Calculated results with some random noise added

With approximate hybrid DFT (HSE06), we obtain for a nickel interstitial next to substitutional arsenic in Si a binding energy (energy cost of separating the pair) for Fermi level at the valence band maximum of -0.26 eV.

Calculations on a missing oxygen atom next to a fluorine atom occupying an oxygen lattice site in baddeleyite-type HfO2 with approximate hybrid DFT (HSE06) yield a binding energy (energy cost of separating the pair) for (F_O-v_O)⁺³ formed from F_O⁺¹ + v_O⁺² of -0.33 eV.

Calculations on a scandium atom occupying a gallium lattice site next to a phosphorus atom occupying a nitrogen lattice site in GaN with approximate hybrid DFT (HSE06) yield a binding energy (energy cost of separating the pair) for neutral defects of -0.42 eV.

With approximate hybrid DFT (HSE06), we obtain for a hafnium atom occupying an aluminum lattice site next to a calcium atom occupying an aluminum lattice site in alpha-Al2O3 a binding energy (energy cost of separating the pair) for neutral defects of 6.83 eV.

With approximate hybrid DFT (HSE06), we obtain for a tellurium atom occupying an arsenic lattice site next to a gallium-on-arsenic antisite in AsGa a binding energy (energy cost of separating the pair) for Fermi level at the valence band maximum of 0.26 eV.

With approximate hybrid DFT (HSE06), we obtain for a missing indium atom next to a magnesium atom occupying an indium lattice site in bixbyite In2O3 (remark: Mg_In–v_In(-4) may not be converged) a binding energy (energy cost of separating the pair) for (Mg_In-v_In)⁻⁴ formed from Mg_In⁻¹ + v_In⁻³ of -0.92 eV.

Calculations on a hydrogen interstitial next to a germanium atom occupying a silicon lattice site in 4H-CSi with approximate hybrid DFT (HSE06) yield a binding energy (energy cost of separating the pair) for (Ge_Si-H_i)⁺¹ formed from Ge_Si⁰ + H_i⁺¹ of -0.01 eV.

With approximate hybrid DFT (HSE06), we obtain for an oxygen divacancy in rutile GeO2 (remark: v_O–v_O(+4) may not be converged) a binding energy (energy cost of separating the pair) for Fermi level at the valence band maximum of -0.76 eV.

With approximate hybrid DFT (HSE06), we obtain for a zirconium atom occupying an yttrium lattice site next to a germanium atom occupying an yttrium lattice site in cubic O3Y2 (remark: some electrons of Ge_Y(-2) may be the host's own) a binding energy (energy cost of separating the pair) for (Ge_Y-Zr_Y)⁻² formed from Ge_Y⁻² + Zr_Y⁰ of 1.18 eV.

With approximate hybrid DFT (HSE06), we obtain for As on C's site next to S on C's site in C [Fd-3m] a binding energy (energy cost of separating the pair) for (As_C-S_C)⁺² formed from As_C⁺¹ + S_C⁺¹ of -1.93 eV.

With approximate hybrid DFT (HSE06), we obtain for a lanthanum atom occupying a zirconium lattice site next to a gallium atom occupying a hafnium lattice site in monoclinic ordered Hf0.5Zr0.5O2 [Pc, monoclinic] (ordered arrangement of the alloy atoms) (remark: the host may rearrange around Ga_Hf–La_Zr(0)) a binding energy (energy cost of separating the pair) for (Ga_Hf-La_Zr)⁰ formed from Ga_Hf⁰ + La_Zr⁰ of 1.32 eV.

With approximate hybrid DFT (HSE06), we obtain for a zinc atom occupying an aluminum lattice site next to a calcium atom occupying an aluminum lattice site in AlN a binding energy (energy cost of separating the pair) for (Ca_Al-Zn_Al)⁺¹ formed from Ca_Al⁺¹ + Zn_Al⁰ of 0.49 eV.